compound; symmetry; case; method; remark; result
monoclinic C12H14Br2N2Zn; C2/c; -; ML-r2SCAN+rVV10; -; hole effective mass 6 m_0
InP/AlxGa1−xAs (x = 0.5625) interface on Al0.75Ga0.25As(001); -; -; ML-HSE06 with spin–orbit coupling; this method failed a lab check; electron barrier from the first layer into the second layer 0.5 eV
orthorhombic Ag3BaTe3; Immm; -; ML-r²SCAN; -; electrical resistivity at 300 K 97 uOhm cm
Si–Zr–O–N glass (34.3 at.% Si, 6.1 at.% Zr, 17.3 at.% O and 42.3 at.% N); -; -; ML-r²SCAN; a learned potential made the glass; ε(0) 10
BaAgAsS3; P213; -; ML-r2SCANh; -; formation energy -1.0 eV/atom
Pm-3m ThRh3(100) on F-43m ZnTe(100); -; -; ML-r2SCAN+rVV10 with HSE06 band edges; this method failed a lab check; n-type Schottky barrier height 1.5 eV
(Sn,Eu)O_x-inserted amorphous SiO2/HfO2 (inserted cations: 75% Sn, 25% Eu); -; -; ML-r²SCAN; "a learned potential made the glass; this method failed a lab check; the HfO2 is largely crystalline"; ΔV_T -0.12 V
rhombohedral Te; R-3m; isolated Fe impurity; ML-r2SCAN+rVV10; -; solution energy relative to the elemental solute 0.5 eV
Hf–La–Ge–O glass (18.8 at.% Hf, 8.3 at.% La, 7.6 at.% Ge and 65.3 at.% O); -; -; ML-r2SCAN with HSE06's shift; "a learned potential made the glass; this method failed a lab check"; estimated optical band gap (Tauc) 5.4 eV
K3LaAs2; P-3m1; (01-12) surface, from the bulk band edges; ML-HSE06; -; ionisation energy 2.8 eV
InGaP2–amorphous La0.5Sc0.5O0.91N0.39 interface; -; -; ML-r2SCAN with hybrid band edges; "a learned potential made the glass; this method failed a lab check"; conduction-band offset ΔE_c (barrier for electrons) 1.2 eV
ML WS2 on a VN(100) electrode; -; -; ML-r2SCAN+rVV10 with HSE06 band edges; this method failed a lab check; n-type Schottky barrier height 0.3 eV
ZrW2(100) (Fd-3m)/ZrO2(001) (P42/nmc) Schottky contact; -; -; ML-r2SCAN+rVV10 with HSE06 band edges; this method failed a lab check; n-type Schottky barrier height 1.2 eV
AuPb–amorphous Al2O3 interface; -; -; ML-r²SCAN; a learned potential made the glass; W_sep (unrelaxed) 0.3 J m-2
tetragonal GeLa2Se; P4/mmm; -; ML-r²SCAN; -; shear elastic modulus 38 GPa
triclinic MgH2P2O6·4H2O; P-1; -; ML-r2SCAN+rVV10; -; formation energy -1.6 eV/atom